Neural-network predictions for real and hypothetical materials

Crystal; Symmetry; System; Method; Remark; Result
Ru(0001)/rock salt-structured TiN(110) interface; -; -; ML-r2SCAN+rVV10; this method failed a lab check; reversible work per unit area to separate the interface into two free surfaces 3.98 J/m2
B5 Ba2 Br1 O9; Pnn2, orthorhombic; -; ML-DFT (r2SCAN); -; electron effective mass 0.61 mₑ
B1 F1 N2 Sr2; Pnma, orthorhombic; Re dopant on a B site (Re_B), under the most favorable growth conditions for the defect; ML-r2SCAN with HSE06 band edges; further charges may be stable; E_form (EF at midgap) 3.02 eV
Be2 O18 Te3 V4; C2/c, monoclinic; -; ML-DFT (r2SCAN); -; shear modulus 32.5 GPa
amorphous aluminum lithium strontium oxide (Li/(Al+Li+Sr) = 0.33, Sr/(Al+Li+Sr) = 0.21); -; -; ML-r2SCAN+rVV10; a learned potential made the glass; mass per unit volume 3.23 g cm⁻³
K2HfGeO5; Aem2; -; ML-DFT (r2SCAN); -; shear modulus 48.3 GPa
As1 Lu1 S4; P2₁/c, monoclinic; -; ML-r2SCAN and r2SCAN+rVV10; -; static εr 8.6
Ca₅Sb₃/AlN(0001) contact; -; -; ML-r2SCAN with HSE06 band edges; this method failed a lab check; Schottky barrier to the conduction band 1.70 eV